Crystal & Space group & Method & Result \\
\hline
Mg$_3$MnN$_3$ & P6$_3$/mmc & ML-r²SCAN & largest site-resolved magnetic moment 1.66 μB \\
Zr$_{15}$Ta$_6$Sn$_{15}$Mo$_4$ & P6$_3$/mmc & ML-r²SCAN & average interband ε₂ between 800 and 2500 nm 36.1 \\
Ba$_2$Au$_3$Ge & Pmm2 & ML-r²SCAN & imaginary part of the dielectric function at 633 nm 11.6 \\
Ca$_{13}$Ga$_9$Cu$_8$Si$_6$Ge$_8$ & Pm & ML-r²SCAN & interband imaginary permittivity ε″ at 1 eV 17.7 \\
La$_3$GaB$_2$IrN$_3$ & P-42$_1$m & ML-r²SCAN & solar absorptance α$_s$ (opaque) 59.4 % \\
YTaO$_4$ & C2/c & ML-r²SCAN & highest infrared-active longitudinal optical mode frequency 821 1/cm \\
Rb$_3$ZnSb$_3$ & C2/m & ML-r²SCAN & formation energy per atom including spin-orbit coupling -0.55 eV per atom \\
CaWS4 & P-42m & ML-vdW-DF3-opt2 & ρ 3.71 g/cm^3 \\